Machine-learning estimates, not calculations

m-ZrO2, Sn_Zr–As_O by ML-estimated HSE → pair binding energy for (As_O-Sn_Zr)••••• from As_O••••• + Sn_Zr× (positive = bound) 0.67 eV
wurtzite AlN, Y_Al–Nb_Al by surrogate HSE → pair binding energy for (Nb_Al-Y_Al)•• from Nb_Al•• + Y_Al× (positive = bound) 0.15 eV
GaSb-I, H_i–Te_Sb by ML-estimated HSE → pair binding energy for neutral pair from neutral constituents (positive = bound) 1.22 eV
beta-Ga2O3 (space group C2/m), Ca on Ga's site next to Sn on Ga's site by surrogate HSE → pair binding energy for (Ca_Ga-Sn_Ga)× from Ca_Ga′ + Sn_Ga• (positive = bound) 0.42 eV
ZnO (space group P63mc), As migration by the vacancy mechanism, wurtzite, on Zn's site, paired with a vacancy of Zn, charge -1 by estimated r²SCAN → migration barrier 1.98 eV
diamond cubic Si (space group Fd-3m), complex of a substitutional vanadium impurity and a substitutional Au impurity by ML-predicted HSE (remark: shallow levels aren't counted) → transition level ε(+/0) measured from the VBM 0.08 eV
β-Si3N4 (space group P63/m), Ga on Si's site next to Y on Si's site by estimated HSE → pair binding energy for Fermi energy at the valence band edge (positive = bound) 0.5 eV
HfZrO4 (space group Pc), Sr on Hf's site next to interstitial Cr, an ordered alloy by surrogate HSE (remark: shallow levels aren't counted) → transition level ε(2−/3−) measured down from the CBM 0.41 eV
wurtzite GaN (space group P63mc), Y on Ga's site next to a vacancy of N by ML-predicted HSE → pair binding energy for (Y_Ga-Vac_N)′ from Y_Ga× + Vac_N′ (positive = bound) 0.94 eV
SiC (space group P6_3mc), vanadium interstitial migration, 4H, q = +3 by surrogate HSE → migration barrier 2.79 eV
monoclinic HfO2, P_O–Al_Hf by ML-estimated HSE (remark: shallow levels aren't counted) → transition level ε(4+/2+) measured from the VBM 2.28 eV
Al2O3 (space group C2/m), W interstitial migration, θ-phase, q = +6 by estimated r²SCAN → migration barrier 2.76 eV
Y2O3 (space group Ia-3), Mn interstitial migration, bixbyite, q = +1 by ML-r²SCAN → migration barrier 0.91 eV
diamond-cubic Ge, Cu_i–O_Ge by estimated HSE → pair binding energy for (O_Ge-Cu_i)× from O_Ge′ + Cu_i• (positive = bound) 1.11 eV
anatase TiO2, Vac_O–Sc_Ti by ML-estimated HSE → pair binding energy for (Sc_Ti-Vac_O)• from Sc_Ti′ + Vac_O•• (positive = bound) 0.1 eV
CaF2 (space group Fm-3m), N_F–In_Ca by ML-predicted HSE → pair binding energy for (In_Ca-N_F)× from In_Ca• + N_F′ (positive = bound) 1.47 eV